Estimates, from a fitted model

For each compound: ML-estimated mean atomic volume [Å³]; ML-estimated thermal conductivity [W/(cm K)]; ML-estimated Debye θ [kelvin]
CsTi2P3O12 | 13.52 0.0285 503
Co5B3O9F | 9.91 0.0361 551
LiGaC5O17 | 14.56 0.0259 287
LuZnTlS10P4 | 23.5 0.0100 209
K2MgScF7 | 14.38 0.0252 439
TeMoNCl4F5 | 21.0 0.0077 162
LiH2 | 8.03 0.077 719
B0.7O0.3Si2 | 14.13 0.228 735
PrOF | 15.18 0.0490 385
TaSe4Au | 22.7 0.0188 184
Rb3YP2O8 | 16.02 0.0150 355
CrNiClC8O8 | 16.84 0.0381 327
Sr2Ge4Ni5 | 17.38 0.217 291
CoAs0.99Sb0.01 | 13.52 0.115 397
Ga0.8Al0.2F3 | 11.55 0.064 466
LiIn(Te2O5)2 | 15.04 0.0120 269